A fitted model's guesses for possibly hypothetical materials.

With ML-r2SCAN shifted to the HSE06 gap, we obtain for cubic Sn$_{3}$SrO$_{4}$F$_{6}$ (Fm$\bar{3}$m, no. 225) an estimated onset above band gap of 0.68 eV. Calculations on triclinic Cd$_{2}$MnV$_{3}$As$_{6}$O$_{24}$ (P1, no. 1) with ML-r2SCAN+U shifted to the HSE06 gap yield an estimated onset above band gap of 0.08 eV. Calculations on rhombohedral MnSnF$_{6}$ (R$\bar{3}$m, no. 166) with ML-r2SCAN shifted to the HSE06 gap yield an estimated onset above band gap of 0.74 eV. With ML-r2SCAN+rVV10 shifted to the HSE06 gap, we obtain for BaMg8As6 (P63/m) an estimated onset above band gap of 0.48 eV. Calculations on monoclinic Ge$_{6}$H$_{5}$SeF (P2$_{1}$, no. 4) with ML-r2SCAN+rVV10 shifted to the HSE06 gap yield an estimated onset above band gap of 0.18 eV. With ML-r2SCAN+U shifted to the HSE06 gap, we obtain for Cu3TiNi2O6 (P-1) an estimated onset above band gap of 0.10 eV. Calculations on monoclinic HfIn$_{2}$I$_{4}$Br$_{2}$ (C2/m, no. 12) with ML-r2SCAN+rVV10 shifted to the HSE06 gap yield an estimated onset above band gap of 0.28 eV. With ML-r2SCAN+rVV10 shifted to the HSE06 gap, we obtain for Cs3TlBr6 (P42/m) an estimated onset above band gap of 0.16 eV. With ML-r2SCAN shifted to the HSE06 gap, we obtain for cubic ScZnCu$_{3}$S$_{4}$ (P$\bar{4}$3m, no. 215) an estimated onset above band gap of 0.10 eV. With ML-r2SCAN+U shifted to the HSE06 gap, we obtain for triclinic Cu$_{3}$Ga$_{2}$AlNa$_{6}$F$_{21}$ (P$\bar{1}$, no. 2) an estimated onset above band gap of 0.21 eV. Calculations on Sr2RhPaO6 (Fm-3m) with ML-r2SCAN shifted to the HSE06 gap yield an estimated onset above band gap of 0.38 eV. Calculations on monoclinic C$_{4}$H$_{6}$CdN$_{8}$S$_{2}$ (P2$_{1}$/c, no. 14) with ML-r2SCAN+rVV10 shifted to the HSE06 gap yield an estimated onset above band gap of 0.10 eV. Calculations on tetragonal Sn$_{2}$S$_{2}$O$_{7}$ (I4$_{1}$md, no. 109) with ML-r2SCAN+U shifted to the HSE06 gap yield an estimated onset above band gap of 0.14 eV. With ML-r2SCAN shifted to the HSE06 gap, we obtain for orthorhombic K$_{2}$AsO$_{3}$F (Pnma, no. 62) an estimated onset above band gap of 0.64 eV. With ML-r2SCAN+U shifted to the HSE06 gap, we obtain for orthorhombic Ge$_{3}$Si$_{6}$O$_{20}$ (Pnma, no. 62) an estimated onset above band gap of 0.64 eV. Calculations on tetragonal UCuSr$_{2}$O$_{6}$ (I4/m, no. 87) with ML-r2SCAN shifted to the HSE06 gap yield an estimated onset above band gap of 0.35 eV. With ML-r2SCAN shifted to the HSE06 gap, we obtain for trigonal SiNbSbO$_{6}$ (P$\bar{3}$1c, no. 163) an estimated onset above band gap of 0.50 eV. Calculations on SrYbSi4P7 (P63mc) with ML-r2SCAN shifted to the HSE06 gap yield an estimated onset above band gap of 0.20 eV. With ML-r2SCAN shifted to the HSE06 gap, we obtain for rhombohedral CdSiF$_{6}$ (R$\bar{3}$, no. 148) an estimated onset above band gap of 0.67 eV. Calculations on Co2InAlO6 (R3) with ML-r2SCAN+U shifted to the HSE06 gap yield an estimated onset above band gap of 0.13 eV. Calculations on orthorhombic YBr$_{2}$ (yttrium dibromide) (Pbcn, no. 60) with ML-r2SCAN shifted to the HSE06 gap + SOC yield an estimated onset above band gap of 0.15 eV. Calculations on rhombohedral Ca$_{2}$SbAt (R$\bar{3}$m, no. 166) with ML-r2SCAN+rVV10 shifted to the HSE06 gap yield an estimated onset above band gap of 0.31 eV. Calculations on MnGa7Rh8F48 (P-1) with ML-r2SCAN shifted to the HSE06 gap yield an estimated onset above band gap of 0.03 eV. With ML-r2SCAN shifted to the HSE06 gap, we obtain for monoclinic PtFeSb$_{2}$Te$_{2}$ (P2$_{1}$, no. 4) an estimated onset above band gap of 0.30 eV. With ML-r2SCAN+rVV10 shifted to the HSE06 gap, we obtain for triclinic MnLaSrSi$_{13}$Se$_{5}$ (P$\bar{1}$, no. 2) an estimated onset above band gap of 0.37 eV. With ML-r2SCAN shifted to the HSE06 gap, we obtain for Ti6Sn7O26 (I4/mmm) an estimated onset above band gap of 0.68 eV. With ML-r2SCAN+U shifted to the HSE06 gap, we obtain for rhombohedral Mn$_{3}$Na$_{2}$Br$_{8}$ (R$\bar{3}$m, no. 166) an estimated onset above band gap of 0.51 eV. With ML-r2SCAN+rVV10 shifted to the HSE06 gap, we obtain for monoclinic B$_{7}$H$_{6}$ZnN$_{4}$ (Pm, no. 6) an estimated onset above band gap of 0.27 eV. With ML-r2SCAN+rVV10 shifted to the HSE06 gap, we obtain for Cs4Na2Ga4Sb5As3 (Ibam) an estimated onset above band gap of 0.34 eV. With ML-r2SCAN shifted to the HSE06 gap, we obtain for hexagonal V$_{2}$Sr$_{3}$O$_{3}$S$_{4}$ (P6$_{3}$, no. 173) an estimated onset above band gap of 0.05 eV. Calculations on monoclinic BaLiI$_{3}$ (P2$_{1}$/m, no. 11) with ML-r2SCAN+rVV10 shifted to the HSE06 gap yield an estimated onset above band gap of 0.61 eV. With ML-r2SCAN+U shifted to the HSE06 gap, we obtain for triclinic Ti$_{2}$ScO$_{5}$ (P$\bar{1}$, no. 2) an estimated onset above band gap of 0.11 eV.